Estimates, from a fitted model

For each compound: ML-estimated shear wave velocity [km·s⁻¹]; ML-estimated heat of formation [eV per atom]; ML-estimated melting temperature [K]
B4P5Ru8, 3.61, -0.50, 1725
Zn2AlC, 3.74, -0.09, 1319
TiSiOs, 3.28, -0.79, 2308
CuNiBO, 3.01, -0.9, 1217
Tb0.1Nd0.9Br3, 1.61, -2.3, 972
SNiCo, 2.91, -0.37, 1203
Ba0.92Ni4Si10.95Ge1.05, 3.78, -0.32, 1416
LuNi0.83Co0.17Sb, 2.57, -0.9, 1679
Nb1.4Re0.6AlC, 3.84, -0.51, 2277
GaAs0.98P0.02, 2.94, -0.41, 1429
ordered Sr0.25Ca0.75F2, 3.37, -4.2, 1548
Zr2As7Os12, 2.60, -0.19, 1977
LuNi0.87Co0.13Sb (space group F-43m, cubic), 2.57, -0.9, 1691
MgSb, 2.27, -0.37, 999
Ca3Al3As5 (space group R-3c, rhombohedral), 3.07, -1.0, 1629
LuSbS (space group F-43m, cubic), 2.29, -1.5, 1722
PtXe, 1.17, -0.06, 771
LaTa0.06Nb0.94O4, 2.70, -3.4, 1938
Be2Si2As3N, 4.10, -0.38, 1583
CFe2O4 (space group Pnma, orthorhombic), 3.10, -1.5, 1356
Tb2Si2Te7, 1.66, -0.8, 1221
SrSbPt, 1.89, -1.0, 1598
Mn0.25Fe0.75O, 3.04, -1.6, 1656
Al0.1Ga0.9Se, 2.02, -0.9, 1199